Surrogate-model predictions

CdTe, interstitial vanadium diffusion, +3 charge state
functional: surrogate r2SCAN meta-GGA
migration barrier: 1.07 eV

alpha-quartz SiO2 (P3221), Mg on Si's site next to interstitial Be
functional: ML-estimated HSE06
remark: shallow levels aren't counted
location of ε(0/-1) above the valence band edge: 6.4 eV

4H-SiC, Cl on Si's site next to Mg on Si's site
functional: ML-predicted HSE06
binding energy with the Fermi level at the conduction band's bottom: 0.18 eV

rutile GeO2 (P42/mnm), nearest-neighbor pair of an extra, interstitial Fe atom and substitutional Li on the Ge sublattice
functional: ML-HSE06
remark: shallow levels aren't counted
0/-1 level, VBM-referenced: 1.74 eV

beta-Ga2O3 (C2/m), P at an O site paired with a C_i interstitial
functional: ML-predicted HSE06
remark: shallow levels aren't counted
+1/0 thermodynamic level (from VBM): 3.35 eV

rhombohedral LaAlO3 (R-3c), tantalum on the lanthanum site next to an extra, interstitial iron atom
functional: ML-HSE06
remark: shallow levels aren't counted
transition level below conduction band (+4/+3): 3.29 eV

wurtzite ZnO, S_int [-2]
functional: ML-r2SCAN
energy barrier for diffusion (excluding formation): 1.12 eV

alpha-Al2O3, nearest-neighbor pair of La replacing an Al atom and Ga on the O site
functional: surrogate HSE06
energy gain upon Ga_O(+3) + La_Al(0) → Ga_O–La_Al(+3): 1.59 eV

diamond cubic Si (Fd-3m), Ag on Si's site next to Al on Si's site
functional: ML-HSE06
binding energy at E_F = mid-gap: 0.8 eV

monoclinic ZrO2 (P21/c), 1NN complex of the Hf_Zr substitutional defect with the Si-on-O substitution
functional: surrogate HSE06
binding energy (attraction positive) for Hf_Zr(0) + Si_O(+4) → Hf_Zr–Si_O(+4): 0.13 eV

monoclinic HfO2 (P21/c), nearest-neighbour pair of an extra Mn atom between lattice sites and Fe substituting for Hf
functional: ML-predicted HSE06
binding energy with pair and constituents neutral: 3.8 eV

Hf0.5Zr0.5O2 in hafnia's polar orthorhombic form, with Hf and Zr in alternate (001) planes, Al on Zr's site next to a vacancy of Hf
functional: ML-predicted HSE06
remark: shallow levels aren't counted
-3/-5 level relative to the VBM: 2.19 eV

wurtzite AlN, Sc occupying one Al site adjacent to Y on the Al sublattice
functional: surrogate HSE06
remark: shallow levels aren't counted
ε(+1/0) referenced to the valence band edge: 0.17 eV

bixbyite Y2O3, Be_Y substitutional defect adjacent to substitutional Hf on the Y site
functional: estimated HSE06
binding energy of the 0 complex: 0.5 eV

hexagonal La2O3, complex of Nb substituting for La and substitutional Sc on the La sublattice
functional: ML-predicted HSE06
complex binding energy, Nb_La(+2) + Sc_La(+1) → Nb_La–Sc_La(+3): 0.18 eV

wurtzite GaN (P63mc), Mo on Ga's site next to a vacancy of N
functional: ML-estimated HSE06
binding energy (positive if they attract) (Fermi level at mid-gap): 0.21 eV